Approximate values from a learned model for materials that may not exist:

ML-r2SCAN+rVV10 predicts that Imma Ca3GeO(110) on Fm-3m HfO2(110) (remark: this method failed a lab check) has a work of separation of 1.70 J/m². ML-r2SCAN+rVV10 gives Pm-3m ScAl3(111) on a F-43m ZnTe(111)B substrate, coincidence cell 2 (remark: this method failed a lab check) a work of separation of 1.10 J/m². ML-r2SCAN+rVV10 predicts that R-3m GeSb2Te4(0001) on an Imma BaPbO3(121) substrate (remark: this method failed a lab check) has a work of separation of 0.68 J/m². ML-r2SCAN+rVV10 predicts that P6/mmm YSi2(10-10) on a Fddd TiGe2(010) substrate (remark: this method failed a lab check) has a work of separation of 1.95 J/m². ML-r2SCAN+rVV10 gives Fm-3m CaTe(100) on R-3c Ga2O3(0001) (remark: this method failed a lab check) a work of separation of 1.09 J/m². ML-r2SCAN+rVV10 predicts that P63/mmc C(0001) on a P63mc Al4SiC4(10-10) substrate (remark: this method failed a lab check) has a work of separation of 0.38 J/m². ML-r2SCAN+rVV10 predicts that Fm-3m LiCl(100) on P3121 GeO2(10-10) (remark: this method failed a lab check) has a work of separation of 0.86 J/m². ML-r2SCAN+rVV10 gives P63/mmc MoS2(0001) on a P21/c Pd7Se2(10-1) substrate (remark: this method failed a lab check) a work of separation of 0.92 J/m². ML-r2SCAN+rVV10 predicts that Fm-3m MgS(100) on a P42/mnm SnO2(100) substrate, coincidence cell 2 (remark: this method failed a lab check) has a work of separation of 0.64 J/m². ML-r2SCAN+rVV10 predicts that P4/nmm Bi2OS2(001) on a Pm-3m KMgH3(110) substrate (remark: this method failed a lab check) has a work of separation of 0.52 J/m². ML-r2SCAN+rVV10 predicts that Fm-3m Rh(100) on a P63/mmc WS2(0001) substrate (remark: this method failed a lab check) has a work of separation of 1.56 J/m². ML-r2SCAN+rVV10 predicts that I41/amd Sn(110) on I41md NbP(101) (remark: this method failed a lab check) has a work of separation of 1.99 J/m². ML-r2SCAN+rVV10 predicts that Fm-3m RbCl(100) on an I-42m Ag2ZnSnS4(001) substrate (remark: this method failed a lab check) has a work of separation of 0.39 J/m². ML-r2SCAN+rVV10 gives Fd-3m LaRu2(100) on a P21/c TaON(111) substrate (remark: this method failed a lab check) a work of separation of 2.44 J/m². ML-r2SCAN+rVV10 gives Pnna GeAsSe(001) on a Fd-3m Ca2Ta2O7(110) substrate (remark: this method failed a lab check) a work of separation of 0.27 J/m². ML-r2SCAN+rVV10 predicts that P21/c Pt5Se4(001) on a Fm-3m MgO(100) substrate (remark: this method failed a lab check) has a work of separation of 0.50 J/m². ML-r2SCAN+rVV10 gives Im-3m Li(100) on a Fm-3m Cu(100) substrate (remark: this method failed a lab check) a work of separation of 2.00 J/m². ML-r2SCAN+rVV10 predicts that P3121 Se(10-10) on an I222 Ag2BaSnSe4(100) substrate (remark: this method failed a lab check) has a work of separation of 0.22 J/m². ML-r2SCAN+rVV10 predicts that Fm-3m ZrO2(110) on an I4/mmm Li3Ti2O7(001) substrate (remark: this method failed a lab check) has a work of separation of 1.59 J/m². ML-r2SCAN+rVV10 predicts that Pm-3m VRh3(111) on a C2/c Ta2O5(100) substrate (remark: this method failed a lab check) has a work of separation of 2.02 J/m². ML-r2SCAN+rVV10 predicts that P4/mmm CuAu(101) on an I4/mmm WSi2(101) substrate (remark: this method failed a lab check) has a work of separation of 2.87 J/m². ML-r2SCAN+rVV10 predicts that Fm-3m SrCl2(111) on P3221 SiO2(10-10) (remark: this method failed a lab check) has a work of separation of 1.48 J/m². ML-r2SCAN+rVV10 predicts that R-3m KNdTe2(0001) on an I4/mmm Ca4As2O(001) substrate (remark: this method failed a lab check) has a work of separation of 0.43 J/m². ML-r2SCAN+rVV10 predicts that Pbam Bi2Al4O9(010) on a P4/nmm SnO(001) substrate (remark: this method failed a lab check) has a work of separation of 0.13 J/m².